Estimated by a model fitted to DFT

| crystal | theory | remark | ideal work of separation (W$_{sep}$) [J/m^2] |
|---|---|---|---|
| nickel monoaluminide (111)/cesium tellurium bromide (111) | surrogate r2SCAN+rVV10 | this method failed a lab check: work of separation | 0.87 |